{"compound": "Li12Ge3P2S9", "space_group": "C2/c, no. 15", "method": "ML-HSE06", "predicted E_g [eV]": 2.9}
{"compound": "Ga4PbSb2S", "space_group": "P4/mmm", "method": "ML-HSE06", "predicted E_g [eV]": 0.0}
{"compound": "ZnO (0001)–La interface", "method": "ML-r²SCAN with HSE06 band edges", "remark": "this method failed a lab check", "n-type barrier height [eV]": -0.1}
{"compound": "LaAgO", "space_group": "P4/nmm", "method": "ML-HSE06", "predicted E_g [eV]": 0.0}
{"compound": "Cd0.625Zn0.375Se/In0.8125Ga0.1875As0.8125Sb0.1875 heterojunction (substrate: InAs(001))", "method": "ML-HSE06 with spin–orbit coupling", "remark": "this method failed a lab check", "electron barrier from the first layer into the second layer [eV]": -0.4}
{"compound": "a-(HfO2)0.758(La2O3)0.155(Al2O3)0.087", "method": "ML-r2SCAN", "remark": "a learned potential made the glass", "ε_s": 19}
{"compound": "Rb2In2(S4O10)(SO3)2", "space_group": "P-1, no. 2", "method": "ML-r2SCAN", "B_0 [GPa]": 27}
{"compound": "SrTiMn", "space_group": "Imma, no. 74", "method": "ML-r2SCAN", "G [GPa]": 21}